{"formula": "monoclinic C27H18Br2", "sg": "No. 5", "xc": "ML-HSE06, on the structure from r2SCAN+rVV10", "ion-clamped dielectric constant from the HSE06 hybrid functional": 3.17}
{"formula": "amorphous hafnium silicon zirconium oxynitride (Hf0.69Si0.26Zr0.05O1.825N0.117)", "xc": "ML-r2SCAN+rVV10", "remark": "a learned potential made the glass", "Young's modulus E [GPa]": 128}
{"formula": "Mg2ZrTiN4", "sg": "I4122", "xc": "ML-DFT (r2SCAN)", "mh [m0]": 0.62}
{"formula": "cubic Ac2ScAsSe2", "sg": "No. 221", "xc": "ML-DFT (r2SCAN)", "ΔEf [eV atom⁻¹]": -1.85}